Surrogate-model predictions for possibly hypothetical materials (not calculations).

compound, space group, theory, remark, result
monoclinic Bi10Al2Zr3Ba3Rb6, #15, ML-r²SCAN shifted to the HSE06 gap with spin–orbit coupling, -, direct contribution to the absorption coefficient at 589 nm 24.7 per μm
hexagonal TiSrSi3O9, #188, ML-r2SCAN, -, T_Debye 605 K
monoclinic PbZnS4, #10, ML-r²SCAN+rVV10 shifted to the HSE06 gap, -, refractive index in the long-wavelength limit 3.10
NbMo2Al, Ama2, ML-r2SCAN, -, solar absorptance of an opaque sample 37.6 %
orthorhombic Au17Ga6Zn5Sc6La6, #62, ML-r2SCAN, -, elastic tensor component C33 148 GPa
tetragonal GaAg2Mn, #139, ML-r2SCAN, -, 650 nm reflectance 64.0 %
"a-In–Nb–O (32.6 at.% In, 5.3 at.% Nb and 62.1 at.% O)", -, ML-r²SCAN+rVV10, a learned potential made the glass, average cation CN 5.69
MgB4(100) [Pnma] with a LaSe(100) [Fm-3m] overlayer, -, ML-r²SCAN+rVV10 with HSE06 band edges, this method failed a lab check, EF − Ev at the interface -0.13 eV